Output of a DFT surrogate.

crystalline BaRu on amorphous HfO2 was studied in ML-r2SCAN (remark: a learned potential made the glass), where its unrelaxed interfacial separation energy per unit area equals 2.4 J/m².
a-SiO2 with a CTc overlayer was studied in ML-r2SCAN (remark: a learned potential made the glass), where its unrelaxed interfacial separation energy per unit area equals 0.8 J/m².
largely disordered CdZr on amorphous Al2O3 with 2 O/nm² between them was studied in ML-r2SCAN (remark: a learned potential made the glass), where its unrelaxed interfacial separation energy per unit area equals 2.9 J/m².
Within ML-r2SCAN, a-Al2O3 with a Cu3Sr overlayer (remark: a learned potential made the glass) is found to have an unrelaxed interfacial separation energy per unit area of 1.8 J/m².
a-Al2O3 with an Y3Zn overlayer was studied in ML-r2SCAN (remark: a learned potential made the glass), where its unrelaxed interfacial separation energy per unit area equals 3.8 J/m².
crystalline MoScN2 on amorphous Al2O3 with 4.5 O/nm² between them was studied in ML-r2SCAN (remark: a learned potential made the glass), where its unrelaxed interfacial separation energy per unit area equals 3.7 J/m².
a-ZrO2 with a crystalline In3HfN4 overlayer was studied in ML-r2SCAN (remark: a learned potential made the glass), where its unrelaxed interfacial separation energy per unit area equals 1.8 J/m².
Within ML-r2SCAN, Os3Au on amorphous ZrO2 (remark: a learned potential made the glass) is found to have an unrelaxed interfacial separation energy per unit area of 1.2 J/m².
a-ZrO2 with a crystalline TiNb overlayer was studied in ML-r2SCAN (remark: a learned potential made the glass), where its unrelaxed interfacial separation energy per unit area equals 4.2 J/m².
Within ML-r2SCAN, a-ZrO2 with a crystalline MoZrN2 overlayer (remark: a learned potential made the glass) is found to have an unrelaxed interfacial separation energy per unit area of 2.8 J/m².
crystalline IrPt on amorphous HfSiO4 with 7 O/nm² between them was studied in ML-r2SCAN (remark: a learned potential made the glass), where its unrelaxed interfacial separation energy per unit area equals 0.9 J/m².
Within ML-r2SCAN, Ag3Ru on amorphous ZrO2 (remark: a learned potential made the glass) is found to have an unrelaxed interfacial separation energy per unit area of 0.5 J/m².
Within ML-r2SCAN, a-SiO2 with a NaGa overlayer (remark: a learned potential made the glass) is found to have an unrelaxed interfacial separation energy per unit area of 1.4 J/m².
a-ZrO2 with a largely disordered Sr3Nb overlayer was studied in ML-r2SCAN (remark: a learned potential made the glass), where its unrelaxed interfacial separation energy per unit area equals 3.7 J/m².
a-HfSiO4 with a crystalline Hf3ScN4 overlayer, interfacial oxygen 2 nm⁻² was studied in ML-r2SCAN (remark: a learned potential made the glass), where its unrelaxed interfacial separation energy per unit area equals 3.1 J/m².
Within ML-r2SCAN, a-Al2O3 with a WPd overlayer (remark: a learned potential made the glass) is found to have an unrelaxed interfacial separation energy per unit area of 1.2 J/m².
Within ML-r2SCAN, crystalline Zr3TiC4 on amorphous SiO2 (remark: a learned potential made the glass) is found to have an unrelaxed interfacial separation energy per unit area of 1.5 J/m².
Within ML-r2SCAN, a-HfO2 with a largely disordered La3Pt overlayer, interfacial oxygen 2 nm⁻² (remark: a learned potential made the glass) is found to have an unrelaxed interfacial separation energy per unit area of 3.8 J/m².
Within ML-r2SCAN, a-HfO2 with a Zr3Nb overlayer, interfacial oxygen 7 nm⁻² (remark: a learned potential made the glass) is found to have an unrelaxed interfacial separation energy per unit area of 3.2 J/m².
Within ML-r2SCAN, a-SiO2 with a Pt3Pd overlayer (remark: a learned potential made the glass) is found to have an unrelaxed interfacial separation energy per unit area of 0.4 J/m².
a-HfO2 with a crystalline CuTc overlayer, interfacial oxygen 2 nm⁻² was studied in ML-r2SCAN (remark: a learned potential made the glass), where its unrelaxed interfacial separation energy per unit area equals 2.2 J/m².
Within ML-r2SCAN, a-HfO2 with a largely disordered TcPt overlayer, interfacial oxygen 4.5 nm⁻² (remark: a learned potential made the glass) is found to have an unrelaxed interfacial separation energy per unit area of 2.6 J/m².
Lu3Sn on amorphous ZrO2 was studied in ML-r2SCAN (remark: a learned potential made the glass), where its unrelaxed interfacial separation energy per unit area equals 4.1 J/m².
HfSi on amorphous ZrO2 was studied in ML-r2SCAN (remark: a learned potential made the glass), where its unrelaxed interfacial separation energy per unit area equals 2.7 J/m².